Estimated by a model fitted to DFT

According to ML-predicted r²SCAN+rVV10, cubic PtSn2 (111) with an orthorhombic ZrTe5 (010) overlayer has a separation work of 0.35 J m-2.
At the ML-predicted r²SCAN+rVV10 level, tetragonal BaTe2 (100) with a fcc Au (100) overlayer (remark: this method failed a lab check: work of separation) shows a separation work of 1.24 J m-2.
At the ML-predicted r²SCAN+rVV10 level, Ca(111) on Ga2O3(100) (β-gallia structure) (remark: this method failed a lab check: a work of adhesion's change between two substrates) shows an ideal work of separation (W_sep) of 1.31 J m-2.
At the ML-predicted r²SCAN+rVV10 level, cubic Ba3SnO (100) with a cubic NiAl (110) overlayer shows a separation work of 1.64 J m-2.
According to ML-predicted r²SCAN+rVV10, P-3m1 Ho2O2Se(0001) on R3m MoS2(0001) has a separation work of 0.38 J m-2.
According to ML-predicted r²SCAN+rVV10, fcc Ag (111) with a L21 Co2MnAl (111) overlayer has a separation work of 2.87 J m-2.
At the ML-predicted r²SCAN+rVV10 level, trigonal HfSe2 (0001) with a hexagonal LaZn5 (10-10) overlayer (remark: this method failed a lab check: work of separation) shows a separation work of 1.13 J m-2.
According to ML-predicted r²SCAN+rVV10, cubic SnF3 (100) with a tetragonal Ni3P (110) overlayer (remark: this method failed a lab check: work of separation) has a separation work of 0.51 J m-2.
According to ML-predicted r²SCAN+rVV10, M-LiTa3O8 (110) with a tetragonal NiSi3P4 (102) overlayer has a separation work of 0.36 J m-2.
According to ML-predicted r²SCAN+rVV10, I4/mmm Dy2O2Te(101) on Pnnm Bi2O2S(011) has a separation work of 1.4 J m-2.
At the ML-predicted r²SCAN+rVV10 level, tetragonal W2B (001) with a cubic YZn (100) overlayer shows a separation work of 3.86 J m-2.
At the ML-predicted r²SCAN+rVV10 level, Cu(001) on Y-ended YB2(11−21) (aluminium diboride structure) (remark: this method has passed no lab check, and failed one on pairs that react) shows an ideal work of separation (W_sep) of 2.73 J m-2.
According to ML-predicted r²SCAN+rVV10, CoAl(110) on GeO2(101) (rutile structure) (remark: this method failed a lab check: a work of adhesion's change between two substrates) has an ideal work of separation (W_sep) of 2.29 J m-2.
According to ML-predicted r²SCAN+rVV10, MAX-phase V2GaC (0001) with a cubic LaSe (100) overlayer has a separation work of 2.16 J m-2.
At the ML-predicted r²SCAN+rVV10 level, hexagonal Tb (0001) with a C15 ZrW2 (110) overlayer shows a separation work of 3.79 J m-2.
At the ML-predicted r²SCAN+rVV10 level, rhombohedral RbTmS2 (0001) with a PbFCl-type LaSF (001) overlayer shows a separation work of 0.22 J m-2.
At the ML-predicted r²SCAN+rVV10 level, cubic LiCl (100) with a bcc Mo (110) overlayer (remark: this method failed a lab check: work of separation) shows a separation work of 0.45 J m-2.
According to ML-predicted r²SCAN+rVV10, cubic Mg2Sn (111) with a tetragonal Pt3Ge (211) overlayer (remark: this method failed a lab check: work of separation) has a separation work of 2.31 J m-2.
According to ML-predicted r²SCAN+rVV10, P63/mmc AuSn(0001) on P4/nmm WO3(001) (remark: this method failed a lab check: work of separation) has a separation work of 0.62 J m-2.
At the ML-predicted r²SCAN+rVV10 level, hexagonal Ti2AlC (0001) with a cubic NbC (100) overlayer shows a separation work of 4.09 J m-2.
At the ML-predicted r²SCAN+rVV10 level, orthorhombic SrN6 (011) with a cubic CdS (110) overlayer shows a separation work of 0.55 J m-2.
At the ML-predicted r²SCAN+rVV10 level, F-43m ScAuSn(110) on P21/c La2SiO5(010) shows a separation work of 1.36 J m-2.
According to ML-predicted r²SCAN+rVV10, orthorhombic Ba2ZnSb2 (010) with a tetragonal LiOH (001) overlayer has a separation work of 0.55 J m-2.
According to ML-predicted r²SCAN+rVV10, cubic C (111) with a hexagonal ZnO (10-10) overlayer has a separation work of 3.01 J m-2.